Estimated by a model fitted to DFT

[ML-predicted r2SCAN+rVV10] NaCl(110)–CuZn(110) interface (remark: this method failed a lab check: a work of adhesion's change between two substrates): work of interfacial separation per unit area = 0.44 J/m^2
[ML-predicted r2SCAN+rVV10] film of TiSi2(001) [Cmcm] on rutile IrO2(101): interface separation energy = 4.35 J/m^2